Surrogate-model predictions for materials that may not exist (not calculations)

[an ML model of a dielectric-dependent hybrid with spin–orbit coupling] KxNa1−xTaO3 (x = 0.5)–KxNa1−xNbO3 (x = 0.5) heterointerface (substrate: CaSn0.25Ti0.75O3(001)) (remark: this method failed a lab check): conduction band offset (K0.5Na0.5NbO3 relative to K0.5Na0.5TaO3) = -0.69 eV
[ML-r²SCAN] zirconium vanadium oxide (ZrVO4) (space group Pnc2, orthorhombic), (010)-oriented surface: γ_surf = 1.07 J/m^2
[ML-r²SCAN with HSE06's shift] amorphous Zr21.9Ta7.2Bi3.6O67.3 (remark: a learned potential made the glass; this method failed a lab check): predicted Tauc optical gap = 4.53 eV
[ML-HSE06 with spin–orbit coupling] InxGa1−xAs (x = 0.8125)–AlxGa1−xSb (x = 0.25) heterointerface (substrate: AlAs0.4375Sb0.5625(001)) (remark: this method failed a lab check): conduction band offset (Al0.25Ga0.75Sb relative to In0.8125Ga0.1875As) = 1.11 eV
[ML-r²SCAN with HSE06 band edges] Ca3(BiO3)2 (space group P-43n, cubic), Li dopant on a Ca site (LiCa), under the most favorable growth conditions for the defect (remark: further charges may be stable): defect formation energy E^f for a mid-gap Fermi level = 0.44 eV
[ML-r²SCAN] Ba-Ag-In compound Ba2Ag5In4 (space group Fmmm, orthorhombic): plasma frequency = 3.59 eV
[ML-r²SCAN] CuSeF6 (space group P-1): ε∞ = 3.54
[ML-r²SCAN] Cs2KNp2O7 (space group I4/mmm), (001) surface, from the bulk band edges: E_vac − E_VBM = 2.70 eV